* tetragonal K2LiSbTe4 in I-42m: ML-HSE06 estimated band gap with SOC 0.79 eV
* rhombohedral PbSn3Br8 in R-3m: ML-r2SCAN shifted to the HSE06 gap + SOC threshold energy for direct absorption of 1 per micrometer 2.72 eV
* monoclinic Er2CaB4O10 in P2_1/c: ML-r2SCAN and HSE06 below-gap reflectance 0.079
* tetragonal GaOF in P4_12_12: ML-r2SCAN valence-band density-of-states effective mass 4.7 mₑ
* BaMg2Zn5 in P4/mmm: ML-r2SCAN ρλ 14.2 ×10⁻¹⁶ Ω m²
* Rb3LiBe2H8 in P-3m1: ML-r2SCAN ab-plane effective electron mass 0.63 mₑ
* tetragonal Sr3Hg2 in P4/mbm: ML-r2SCAN L* (CIELAB colour) 87.3
* tetragonal LaTi2Pt2 in I4/mmm: ML-r2SCAN optical absorption per unit volume of a small spherical particle in water between 400 and 700 nm 19.1 μm²/μm³